Output of a DFT surrogate for materials that may not exist (not simulated directly):

When the NiAl(110)/LaGaO₃(010) interface is calculated with ML-r²SCAN+rVV10 (remark: this method failed a lab check), the interfacial cleavage energy is 2.23 J/m2.

We ran ML-r²SCAN+rVV10 on the Zn(0001)/NbN(001) interface (remark: this method failed a lab check) and found that its interfacial cleavage energy is 1.29 J/m2.

We ran ML-r²SCAN+rVV10 on the Pd(111)/HfN(110) interface (remark: this method failed a lab check) and found that its interfacial cleavage energy is 4.25 J/m2.

We ran ML-r²SCAN+rVV10 on the Cu(111)/PbO(001) interface (remark: this method failed a lab check) and found that its interfacial cleavage energy is 0.74 J/m2.

We ran ML-r²SCAN+rVV10 on the Au(111)/Nb₂C(011̄2) interface (remark: this method failed a lab check) and found that its interfacial cleavage energy is 3.28 J/m2.

When the Pb(111)/ThO₂(111) interface is calculated with ML-r²SCAN+rVV10 (remark: this method failed a lab check), the interfacial cleavage energy is 0.46 J/m2.

When the Pd(001)/Pd₂Si(112̄1) interface is calculated with ML-r²SCAN+rVV10 (remark: this method failed a lab check), the interfacial cleavage energy is 3.72 J/m2.

We ran ML-r²SCAN+rVV10 on the Cr(110)/La₂SiO₅(100) interface (remark: this method failed a lab check) and found that its interfacial cleavage energy is 1.37 J/m2.